ML estimates for known or invented materials (not simulated directly):

Br11 Hf1 La1 Li1 Rb3 (space group P21/m); ML-r²SCAN+SOC; spin-splitting parameter α of the valence band 0.000 eV Å
H3 Rb1 Sn1 (space group R3m); ML-r²SCAN+SOC; spin-splitting parameter α of the valence band 0.229 eV Å
NaLi2InCl6 (space group C2); ML-r²SCAN+SOC; spin-splitting parameter α of the valence band 0.077 eV Å
K3 Nb1 Se2 Te2 (space group Fmm2); ML-r²SCAN+SOC; spin-splitting parameter α of the valence band 0.113 eV Å
Br1 Cl2 Tl3 (space group Immm); ML-r²SCAN+SOC; spin-splitting parameter α of the valence band 0.000 eV Å
F26H32N2 (space group P-1); ML-r²SCAN+SOC; spin-splitting parameter α of the valence band 0.000 eV Å
B4 Cd10 O20 Sn1 Ti1 (space group C2/m); ML-r²SCAN+SOC; spin-splitting parameter α of the valence band 0.000 eV Å
Ag1 Cs1 F3 Rb1 (space group P-1); ML-r²SCAN+SOC; spin-splitting parameter α of the valence band 0.000 eV Å
RbMg4Sb3 (space group P4/mmm); ML-r²SCAN+SOC; spin-splitting parameter α of the valence band 0.000 eV Å
Sr4Ta3NbCl28 (space group Imm2); ML-r²SCAN+SOC; spin-splitting parameter α of the valence band 0.065 eV Å
As1 Cl6 Mg1 Rb1 (space group P1); ML-r²SCAN+SOC; spin-splitting parameter α of the valence band 0.081 eV Å
Cs1 Sc1 Te3 Zn1 (space group Cmcm); ML-r²SCAN+SOC; spin-splitting parameter α of the valence band 0.000 eV Å
Ge1 Hf1 O4 (space group P-43m); ML-r²SCAN+SOC; spin-splitting parameter α of the valence band 0.069 eV Å
Cu6 S6 Si1 Te1 Ti2 (space group Fmm2); ML-r²SCAN+SOC; spin-splitting parameter α of the valence band 0.119 eV Å
K2 O2 Ra1 (space group P-3m1); ML-r²SCAN+SOC; spin-splitting parameter α of the valence band 0.000 eV Å
C14H14HgCl2W2O (space group P-1); ML-r²SCAN+SOC; spin-splitting parameter α of the valence band 0.000 eV Å
Bi1 Rb4 S8 Y3 (space group R-3m); ML-r²SCAN+SOC; spin-splitting parameter α of the valence band 0.000 eV Å
Al11 Ba2 Gd1 O20 (space group Cm); ML-r²SCAN+SOC; spin-splitting parameter α of the valence band 0.074 eV Å
Ag3 Bi1 Nb2 O8 (space group P-3m1); ML-r²SCAN+SOC; spin-splitting parameter α of the valence band 0.000 eV Å
Cl2 H18 N4 Sb16 (space group P-1); ML-r²SCAN+SOC; spin-splitting parameter α of the valence band 0.000 eV Å
C5H3ClNb2O2 (space group P21/c); ML-r²SCAN+SOC; spin-splitting parameter α of the valence band 0.000 eV Å
C12H10Br2W6O8 (space group P-1); ML-r²SCAN+SOC; spin-splitting parameter α of the valence band 0.000 eV Å
Ga2 Na1 Rb1 Se4 (space group I-4); ML-r²SCAN+SOC; spin-splitting parameter α of the valence band 0.171 eV Å
Ba3 Se1 Te2 (space group P21/c); ML-r²SCAN+SOC; spin-splitting parameter α of the valence band 0.000 eV Å
K1 O33 Ta13 (space group C2/m); ML-r²SCAN+SOC; spin-splitting parameter α of the valence band 0.000 eV Å
RaAgSb (space group P63/mmc); ML-r²SCAN+SOC; spin-splitting parameter α of the valence band 0.000 eV Å
O1 S1 Ti1 (space group P-4); ML-r²SCAN+SOC; spin-splitting parameter α of the valence band 0.046 eV Å
P1 Sc1 Se3 (space group P21/m); ML-r²SCAN+SOC; spin-splitting parameter α of the valence band 0.000 eV Å
H16 N2 O5 S12 (space group P-1); ML-r²SCAN+SOC; spin-splitting parameter α of the valence band 0.000 eV Å
C6H12CuN6O10 (space group P-1); ML-r²SCAN+SOC; spin-splitting parameter α of the valence band 0.000 eV Å
AgMoO2(AsO4) (space group Pnma); ML-r²SCAN+SOC; spin-splitting parameter α of the valence band 0.000 eV Å
Ba2 Cl7 Sc1 (space group P21/c); ML-r²SCAN+SOC; spin-splitting parameter α of the valence band 0.000 eV Å